Machine-learning estimates, not calculations

1. InGaZnO4 (space group P2/m), Y occupying one Zn site as a nearest neighbour of a vacancy left by a missing Ga atom, an ordered alloy: ML-estimated HSE06 binding energy (positive if they attract) (between neutral defects) 2.07 eV
2. polar orthorhombic HfO2, 1NN complex of substitutional Lu on the Hf site with Cu on the Hf sublattice: ML-estimated HSE06 stabilization energy of the pair in Cu_Hf(-2) + Lu_Hf(-1) → Cu_Hf–Lu_Hf(-3) -0.07 eV